Estimated by a model fitted to DFT

{"compound": "film of Ta (110) on Y₂Si₂O₇ (110) (thortveitite type)", "method": "surrogate r2SCAN+rVV10", "remark": "this method failed a lab check: a work of adhesion's change between two substrates", "interfacial work of separation [J m-2]": 1.64}
{"compound": "cubic YSb (100) covered by tetragonal WB (001)", "method": "surrogate r2SCAN+rVV10", "interfacial work of separation [J m-2]": 2.06}